Task: estimate the ML-r²SCAN+rVV10 result for BaIn4Te7 [Pmn21].
Answer: spin-orbit-corrected cohesive energy E_coh 3.0 eV atom⁻¹

Task: estimate the ML-r²SCAN result for cubic C1 Mn6 Zn2 [Fm-3m, No. 225].
Answer: ε″ (interband, 1 eV) 30

Task: estimate the ML-r²SCAN+rVV10 result for rhombohedral ordered K0.375Rb0.625H [R-3m, No. 166].
Answer: m* of holes parallel to the (001) plane 1.3 m_0

Q: What does ML-r²SCAN+rVV10 give for tetragonal Ir1 Pt6 Sn5 [I4/mmm, No. 139]?
A: The atomization energy per atom is 5.5 eV atom⁻¹.

Task: estimate the ML-r²SCAN+rVV10 shifted to the HSE06 gap result for SbH3SeO4F6 [P-1].
Answer: Abbe value 63

Q: What does ML-r²SCAN+U and HSE06 give for rhombohedral Cd2 Mg1 O13 Ra2 U3 [R3, No. 146]?
A: The summed IR intensity ΣI_IR is 18313 km/mol.

Q: What does ML-r²SCAN with HSE06's shift give for melt-quenched amorphous Si0.38B0.27Y0.21Ga0.14O1.271N0.279 (remark: a learned potential made the glass; this method failed a lab check)?
A: The index of refraction at 633 nm is 1.74.

Task: estimate the ML-r²SCAN+rVV10 result for triclinic S6 Se3 Ta2 [P-1, No. 2].
Answer: estimated min. direct gap 0.8 eV

Task: estimate the ML-r²SCAN with HSE06's shift result for melt-quenched amorphous Hf0.55Al0.45O1.427N0.232 (remark: a learned potential made the glass; this method failed a lab check).
Answer: index of refraction at 633 nm 2.03

Task: estimate the ML-r²SCAN result for cubic Au1 Co1 In1 Ti1 [F-43m, No. 216].
Answer: DOS at the Fermi level 0.44 per eV per atom

Q: What does ML-r²SCAN and r²SCAN+rVV10 give for monoclinic Au2 In1 La7 Se17 Sr2 [Cm, No. 8]?
A: The optical anisotropy Δn is 0.19.

Task: estimate the ML-r²SCAN+rVV10 result for hexagonal Ga1 La3 Mg1 Te7 [P63, No. 173].
Answer: electron DOS effective mass 1.5 m_0

Q: What does ML-r²SCAN+rVV10 and r²SCAN give for tetragonal Ba1 K1 S4 U1 [I4mm, No. 107]?
A: The polaronic binding energy of a hole is 143 meV.

Q: What does ML-r²SCAN shifted to the HSE06 gap give for monoclinic Ba1 F5 Pd1 [C2/c, No. 15]?
A: The refractive index in the long-wavelength limit is 1.9.

Task: estimate the ML-r²SCAN result for cubic C1 Co12 Ge1 Si3 Zr6 [Im-3m, No. 229].
Answer: Fermi velocity v_F (rms) 1.9 ×10⁵ m/s

Task: estimate the ML-r²SCAN+U result for triclinic Ba1 F6 V1 [P-1, No. 2].
Answer: splitting between the top valence band and the next same-spin band 2.18 eV

Task: estimate the ML-r²SCAN result for tetragonal Mg3 Sn4 Sr2 Ta1 [P-4m2, No. 115].
Answer: dip reflectivity R_dip 45 %

Q: What does ML-r²SCAN+rVV10 shifted to the HSE06 gap give for GaS [P63/mmc]?
A: The refractive index at 589 nm (E ⊥ c) is 2.6.

Task: estimate the ML-r²SCAN+rVV10 result for monoclinic Br4 Cd1 K1 Rb1 [P21/m, No. 11].
Answer: estimated min. direct gap 3.7 eV

Task: estimate the ML-r²SCAN result for Ca5Ta4O15 [P-3m1].
Answer: vibrational Helmholtz energy A_vib at 298 K 34 meV/atom

Task: estimate the ML-r²SCAN+rVV10 and r²SCAN result for orthorhombic Ag1 Au2 Cl12 Fr4 K1 [P212121, No. 19].
Answer: e⁻ polaron eff. mass 4.0 m_0

Task: estimate the ML-r²SCAN+rVV10 result for rhombohedral Ag4 Ce1 La3 S8 [R-3m, No. 166].
Answer: splitting between the lowest CB and the next like-spin CB 0.0 eV

Task: estimate the ML-r²SCAN result for hexagonal Al2 In1 N3 [P63mc, No. 186].
Answer: max. longitudinal piezo coefficient d 4 pC/N

Q: What does ML-r²SCAN+U give for Ca2YFeO5 [Cmc21]?
A: The vibrational Helmholtz energy A_vib at 50 K is 58 meV/atom.